Machine-learning estimates for possibly hypothetical materials.

Ag1 Rh4 Tb1 (space group F$\bar{4}$3m) by ML-DFT (r2SCAN) -> Debye temperature 315 K
BiNiSb (space group P3m1) by ML-r²SCAN+rVV10 -> reflectivity at the dip 59.3 %
Cl6 Li1 Na1 Zr1 (space group P$\bar{3}$1c) by ML-r²SCAN+rVV10 -> estimated lowest direct bandgap 4.02 eV
Ge14 H34 N4 O4 (space group P$\bar{1}$) by ML-r²SCAN+rVV10 -> universal anisotropy factor A$_U$ 2.18